Estimates for ideal, clean interfaces

## cubic VH2(110)/cubic FeCo(110) stack
ML-estimated r2SCAN+rVV10 results
interfacial work of separation: 4.05 J m-2